Surrogate-model predictions

Q: What does ML-HSE06 give for the Nb–F complex (Nb_{Zn}–F_{i}) in wurtzite zinc oxide (space group P63mc)?
A: The binding energy Eb (positive if bound) for Nb_{Zn}^• + F_{i}′ ⇌ (Nb_{Zn}-F_{i})^× is 0.84 eV.

Task: estimate the surrogate HSE06 result for the F–Fe complex (F_{i}–Fe_{i}) in monoclinic hafnium oxide.
Answer: binding energy Eb (positive if bound) for F_{i}′ + Fe_{i}^• ⇌ (F_{i}-Fe_{i})^× 0.53 eV

Task: estimate the ML-predicted HSE06 result for the Nb–Na complex (Nb_{Zr}–Na_{i}) in monoclinic zirconia (space group P21/c).
Answer: binding energy Eb (positive if bound) for Nb_{Zr}^× + Na_{i}^• ⇌ (Nb_{Zr}-Na_{i})^• 0.18 eV

Q: What does estimated HSE06 give for the As–P complex (As_{Ti}–P_{Ti}) in rutile titanium dioxide?
A: The binding energy Eb (positive if bound) for As_{Ti}′ + P_{Ti}′ ⇌ (As_{Ti}-P_{Ti})′′ is 0.15 eV.

Q: What does ML-estimated HSE06 give for the N–Zn complex (N_{O}–Zn_{Y}) in bixbyite yttrium oxide?
A: The binding energy Eb (positive if bound) for N_{O}′ + Zn_{Y}′ ⇌ (N_{O}-Zn_{Y})′′ is 0.06 eV.

Task: estimate the estimated HSE06 result for the complex formed by Li substituting for In and a vanadium interstitial defect in zinc-blende indium phosphide.
Answer: binding energy Eb (positive if bound) for neutral defects 3.42 eV

Q: What does surrogate HSE06 give for the C–Se complex (C_{As}–Se_{As}) in cubic boron arsenide?
A: The binding energy Eb (positive if bound) for neutral defects is 2.39 eV.

Task: estimate the ML-estimated HSE06 result for Ga on Al's site next to Se on O's site in θ-Al2O3 (space group C2/m).
Answer: binding energy Eb (positive if bound) for Ga_{Al}^× + Se_{O}^• ⇌ (Ga_{Al}-Se_{O})^• 0.15 eV

Task: estimate the ML-estimated HSE06 result for the B–C complex (B_{Hf}–C_{Hf}) in HZO (space group Pc) (chemically ordered alloy).
Answer: binding energy Eb (positive if bound) for EF at the CBM -0.2 eV

Task: estimate the ML-estimated HSE06 result for the Ga–La complex (Ga_{In}–La_{In}) in bixbyite indium oxide (space group Ia-3).
Answer: binding energy Eb (positive if bound) for Ga_{In}^× + La_{In}^• ⇌ (Ga_{In}-La_{In})^• 0.41 eV

Q: What does ML-predicted HSE06 give for the Hf–Na complex (Hf_{Mg}–Na_{Mg}) in magnesium oxide (space group Fm-3m)?
A: The binding energy Eb (positive if bound) for EF at the CBM is 0.18 eV.

Task: estimate the ML-predicted HSE06 result for the Ni–Ni complex (Ni_{i}–Ni_{i}) in hexagonal lanthanum oxide.
Answer: binding energy Eb (positive if bound) for Ni_{i}^× + Ni_{i}^• ⇌ (Ni_{i}-Ni_{i})^• 0.38 eV

Task: estimate the ML-predicted HSE06 result for the Li–vacancy complex (Li_{Ga}–V_{Ga}) in monoclinic gallium oxide.
Answer: binding energy Eb (positive if bound) for Li_{Ga}′′ + V_{Ga}′ ⇌ (Li_{Ga}-V_{Ga})′′′ -0.24 eV

Q: What does ML-HSE06 give for the Cd–S complex (Cd_{Si}–S_{O}) in α-quartz silica?
A: The binding energy Eb (positive if bound) for EF at midgap is 1.25 eV.

Q: What does ML-HSE06 give for interstitial Li next to interstitial Ni in diamond cubic Si (space group Fd-3m)?
A: The binding energy Eb (positive if bound) for neutral defects is 0.08 eV.

Task: estimate the surrogate HSE06 result for the F–In complex (F_{Ge}–In_{Ge}) in diamond-cubic germanium (space group Fd-3m).
Answer: binding energy Eb (positive if bound) for F_{Ge}^× + In_{Ge}′ ⇌ (F_{Ge}-In_{Ge})′ 1.28 eV

Task: estimate the surrogate HSE06 result for F on Si's site next to interstitial Si in 4H-SiC (space group P63mc).
Answer: binding energy Eb (positive if bound) for EF at the CBM 5.67 eV

Q: What does estimated HSE06 give for the Al–Y complex (Al_{Si}–Y_{Si}) in sinoite (disilicon dinitride oxide)?
A: The binding energy Eb (positive if bound) for Al_{Si}′ + Y_{Si}′ ⇌ (Al_{Si}-Y_{Si})′′ is -0.77 eV.

Task: estimate the surrogate HSE06 result for Sc on W's site next to interstitial Co in 2H-WS2 (space group P63/mmc).
Answer: binding energy Eb (positive if bound) for Sc_{W}′′ + Co_{i}^• ⇌ (Sc_{W}-Co_{i})′ 1.21 eV

Task: estimate the surrogate HSE06 result for the Re–S complex (Re_{Ga}–S_{N}) in wurtzite gallium nitride (space group P63mc).
Answer: binding energy Eb (positive if bound) for neutral defects 1.19 eV

Task: estimate the ML-predicted HSE06 result for the N–vacancy complex (N_{S}–V_{Mo}) in molybdenite (molybdenum disulfide) (space group P63/mmc).
Answer: binding energy Eb (positive if bound) for N_{S}′ + V_{Mo}′ ⇌ (N_{S}-V_{Mo})′′ -0.14 eV

Q: What does surrogate HSE06 give for the Be–vacancy complex (Be_{Sn}–V_{Sn}) in rutile tin dioxide?
A: The binding energy Eb (positive if bound) for Be_{Sn}′′ + V_{Sn}^× ⇌ (Be_{Sn}-V_{Sn})′′ is 1.12 eV.

Q: What does ML-predicted HSE06 give for the S–H complex (S_{Ge}–H_{i}) in zinc-blende SiGe (chemically ordered alloy)?
A: The binding energy Eb (positive if bound) for EF at midgap is 1.45 eV.

Task: estimate the estimated HSE06 result for the Si–Sn complex (Si_{Al}–Sn_{Al}) in wurtzite aluminum nitride.
Answer: binding energy Eb (positive if bound) for Si_{Al}′ + Sn_{Al}′ ⇌ (Si_{Al}-Sn_{Al})′′ 1.04 eV